ML-r²SCAN gives Bi2AgAsS5 in C2/m, #12 (remark: without LO-TO splitting) a maximum zone-center phonon frequency (no LO-TO splitting) of 325 1/cm.
ML-r2SCAN+rVV10 predicts that NpKS2H in P42/mnm, #136 has a CBM effective mass of 6 m0.
ML-r²SCAN predicts that AgBa5Si2 in I4/mcm, #140 has a predicted bandgap of 0.0 eV.
ML-r2SCAN+rVV10 with HSE06 band edges predicts that lithium fluoride (100) covered by gallium(II) sulfide (0001) has a valence band discontinuity ΔEv (positive if higher in GaS) of 3.5 eV.
ML-r2SCAN with HSE06 band edges predicts that hafnium disilicide/α-Ga2O3(0001) (remark: this method failed a lab check) has an electron barrier height of 0.1 eV.
ML-r2SCAN+rVV10 gives monolayer phosphorene on Al(110) an unrelaxed work of separation W_sep of 0.9 J m⁻².
ML-r2SCAN with HSE06's shift predicts that amorphous B84Al9Zr7 oxynitride with 19% N (remark: a learned potential made the glass; this method failed a lab check) has a predicted Tauc gap of 5.0 eV.
ML-r²SCAN gives a pair of Bi_Ca and Ca_Bi antisite defects in Ca2BiO6P in Cmc21, #36 (charge: 0) a ΔE for site exchange of a nearby atom pair of 0.9 eV.
ML-r2SCAN with hybrid band edges predicts that germanium covered by amorphous Ti0.7Si0.3O2 (remark: a learned potential made the glass; this method failed a lab check) has a conduction band offset (CBO, Ti0.7Si0.3O2 relative to Ge) of 1.6 eV.
ML-r²SCAN predicts that Ag9Zn2In in I41/a has a heat of formation of 0.0 eV per atom.
ML-r²SCAN predicts that TlScHfSe4 in Pnma has a predicted bandgap of 1.1 eV.
ML-r2SCAN with HSE06 band edges predicts that Cd on AlGaN2(000-1) (remark: this method failed a lab check) has an electron barrier height of 3.0 eV.
ML-r2SCAN+D4 predicts that InLa2SbO7 in Imma, #74 has a static dielectric constant of 18.
ML-r²SCAN gives the (010) surface of NaY2OsO6 in P21/c (from the bulk band edges) an IP of 5.0 eV.
ML-r²SCAN gives Ba2Pd6SnB in R-3m a heat of formation of -0.6 eV per atom.
ML-HSE gives LiLaBaTe2Se in Cmcm, #63 a high-frequency dielectric constant of 6.2.
ML-r2SCAN+rVV10 predicts that HfGa3CoTe10Pt in P4/mmm, #123 has a Drude plasma frequency of 2.3 eV.
ML-r²SCAN predicts that V_La^{0} in In2IrLa3 in Cmmm, #65 (La-rich) has a defect formation energy of 2.0 eV.
ML-r2SCAN+rVV10 gives a-(SnO2)0.63(In2O3)0.105(HfO2)0.199(ZnO)0.066 (remark: a learned potential made the glass) a density of 7.1 g/cc.
ML-r²SCAN predicts that Th2AsAl in F-43m, #216 has an incompressibility of 82 GPa.
ML-r²SCAN gives the (110) surface of Hf2MnSi2 in P4/mbm a γ_surf of 2.2 J m⁻².
ML-r²SCAN predicts that In2ZnDy3Sb9S22 in P-1, #2 has a high-frequency dielectric constant of 8.
ML-r2SCAN with HSE06 band edges gives As vacancy in SrCa2(AsO4)2 in P21/c (in the growth that favours it most) (remark: further charges may be stable) an energy of defect formation with the Fermi level at the gap centre of 5.6 eV.
ML-r²SCAN predicts that PtCu2Y4S8 in R-3c, #167 has an incompressibility of 78 GPa.